Estimated by a model fitted to DFT

Crystal  Theory  Remark  Result
FeNi$_3$ (100) (Pm-3m) on a TiSe (10-10) (P6$_3$/mmc) substrate  ML-r2SCAN+rVV10  -  work per unit area to separate the interface into two free surfaces 3.28 J/m^2
TiC (100) (Fm-3m) on a ZnAl$_2$S$_4$ (100) (Fd-3m) substrate  ML-r2SCAN+rVV10  this method failed a lab check: work of separation  work per unit area to separate the interface into two free surfaces 0.79 J/m^2
Fe (110) on top of TaN-terminated TaN (0001) (ε-TaN type)  ML-r2SCAN+rVV10  this method has passed no lab check, and failed one on pairs that react  reversible work per unit area to separate the interface into two free surfaces 3.14 J/m^2
ErMg (111) (Pm-3m) on a ScPt (111) (Pm-3m) substrate  ML-r2SCAN+rVV10  -  work per unit area to separate the interface into two free surfaces 3.16 J/m^2
InS (100) (Pnnm) on a MgAl$_2$O$_4$ (100) (Fd-3m) substrate  ML-r2SCAN+rVV10  -  work per unit area to separate the interface into two free surfaces 1.13 J/m^2
C (0001) (P6$_3$/mmc) on a Mg (10-11) (P6$_3$/mmc) substrate  ML-r2SCAN+rVV10  -  work per unit area to separate the interface into two free surfaces 0.36 J/m^2
ZrGeTe$_4$ (010) (Cmc2$_1$) on a Ge$_4$As$_2$Te$_7$ (0001) (R-3m) substrate  ML-r2SCAN+rVV10  -  work per unit area to separate the interface into two free surfaces 0.21 J/m^2
Bi$_3$Se$_4$ (0001) (R-3m) on a CoSi$_2$ (111) (Fm-3m) substrate  ML-r2SCAN+rVV10  -  work per unit area to separate the interface into two free surfaces 1.02 J/m^2
Sb$_2$Se$_3$ (100) (Pnma) on a Cu$_2$HgGeS$_4$ (001) (I-42m) substrate  ML-r2SCAN+rVV10  -  work per unit area to separate the interface into two free surfaces 0.33 J/m^2
LaMg$_2$ (100) (Fd-3m) on a Cu$_2$ZnGeTe$_4$ (001) (I-4) substrate  ML-r2SCAN+rVV10  this method failed a lab check: work of separation  work per unit area to separate the interface into two free surfaces 2.64 J/m^2
HoHg (111) (Pm-3m) on an In (101) (I4/mmm) substrate  ML-r2SCAN+rVV10  -  work per unit area to separate the interface into two free surfaces 2.04 J/m^2
CuPd (110) on top of In$_2$O$_3$ (0001) (corundum type)  ML-r2SCAN+rVV10  this method failed a lab check: a work of adhesion's change between two substrates  reversible work per unit area to separate the interface into two free surfaces 1.58 J/m^2